Surrogate-model predictions for known or invented materials (not first-principles results):

glassy In19Se65Sn16 by ML-r2SCAN+rVV10 (remark: a learned potential made the glass) → density 5.36 g/cm³
glassy Al0.55Zn0.26Si0.19O1.465 by ML-r2SCAN+rVV10 (remark: a learned potential made the glass) → density 3.46 g/cm³
glassy Hf0.58Ti0.29Zr0.09Si0.04O2 by ML-r2SCAN+rVV10 (remark: a learned potential made the glass) → density 7.35 g/cm³
melt-quenched amorphous Ca44La33Ti23 by ML-r2SCAN (remark: a learned potential made the glass) → density 3.48 g/cm³
amorphous Co69Hf16Si15 oxide by ML-r2SCAN+rVV10 (remark: a learned potential made the glass) → density 5.87 g/cm³
amorphous Zr55Al34Hf11 oxide by ML-r2SCAN+rVV10 (remark: a learned potential made the glass) → density 5.37 g/cm³
glassy Al0.64La0.19Si0.17O1.585 by ML-r2SCAN+rVV10 (remark: a learned potential made the glass) → density 3.77 g/cm³
glassy Ti0.53Zr0.47O2 by ML-r2SCAN+rVV10 (remark: a learned potential made the glass) → density 4.73 g/cm³
amorphous As85Co15 oxynitride with 85% N by ML-r2SCAN+rVV10 (remark: a learned potential made the glass) → density 4.52 g/cm³
glassy Si0.63Al0.28Zr0.09O1.86 by ML-r2SCAN+rVV10 (remark: a learned potential made the glass) → density 2.64 g/cm³
melt-quenched amorphous Y64Zr36 by ML-r2SCAN+rVV10 (remark: a learned potential made the glass) → density 5.13 g/cm³
amorphous Hf62La22Si16 oxynitride with 6% N by ML-r2SCAN+rVV10 (remark: a learned potential made the glass) → density 7.67 g/cm³
amorphous Si48Nb35Mo17 oxide by ML-r2SCAN+rVV10 (remark: a learned potential made the glass) → density 3.29 g/cm³
melt-quenched amorphous B37Co44W19 by ML-r2SCAN (remark: a learned potential made the glass) → density 11.10 g/cm³
glassy Ta0.54Hf0.34Ba0.12O2.15 by ML-r2SCAN+rVV10 (remark: a learned potential made the glass) → density 7.95 g/cm³
amorphous As30Ge23Sb8Se39 by ML-r2SCAN+rVV10 (remark: a learned potential made the glass) → density 4.75 g/cm³
amorphous In40Hf29Zn20Co11 oxide by ML-r2SCAN+rVV10 (remark: a learned potential made the glass) → density 7.44 g/cm³
glassy Nb0.64Al0.36O2.14 by ML-r2SCAN+rVV10 (remark: a learned potential made the glass) → density 4.04 g/cm³
glassy SiAlLaOxNy (Si:Al:La = 53:32:15, O:N = 58:42) by ML-r2SCAN+rVV10 (remark: a learned potential made the glass) → density 3.61 g/cm³
glassy Zr0.85Hf0.08La0.04Ta0.03O1.995 by ML-r2SCAN+rVV10 (remark: a learned potential made the glass) → density 5.97 g/cm³
glassy Al0.77Ta0.23O1.73 by ML-r2SCAN+rVV10 (remark: a learned potential made the glass) → density 4.79 g/cm³
amorphous Si86Mg14 oxynitride with 58% N by ML-r2SCAN+rVV10 (remark: a learned potential made the glass) → density 2.84 g/cm³
melt-quenched amorphous Ge23Mg77 by ML-r2SCAN (remark: a learned potential made the glass) → density 2.63 g/cm³
amorphous Se75Ti19Nb6 oxide by ML-r2SCAN+rVV10 (remark: a learned potential made the glass) → density 4.21 g/cm³
glassy Zr0.56Al0.4Ba0.04O1.76 by ML-r2SCAN+rVV10 (remark: a learned potential made the glass) → density 4.71 g/cm³
glassy Ta0.37Si0.31Hf0.24Al0.08O2.145 by ML-r2SCAN+rVV10 (remark: a learned potential made the glass) → density 5.93 g/cm³
glassy B0.79Ca0.16Si0.05O1.445 by ML-r2SCAN+rVV10 (remark: a learned potential made the glass) → density 2.28 g/cm³
Hf0.42Zr0.39La0.19O1.9 glass by ML-r2SCAN+rVV10 (remark: a learned potential made the glass) → density 7.26 g/cm³
amorphous Fe37Ni32B22P9 by ML-r2SCAN (remark: a learned potential made the glass) → density 7.38 g/cm³
glassy Bi0.91Ti0.09O1.545 by ML-r2SCAN+rVV10 (remark: a learned potential made the glass) → density 8.12 g/cm³
glassy Nb0.6Ti0.4O2.3 by ML-r2SCAN+rVV10 (remark: a learned potential made the glass) → density 4.22 g/cm³
glassy Hf0.49Ti0.34Al0.17O1.915 by ML-r2SCAN+rVV10 (remark: a learned potential made the glass) → density 6.80 g/cm³